Machine-learning estimates, not calculations

{"compound": "baddeleyite-type HfO2", "system": "Be-S pair (Be_Hf–S_O)", "method": "ML-HSE06", "remark": "shallow levels aren't counted", "(0/−2) level relative to the valence band maximum [eV]": 2.8}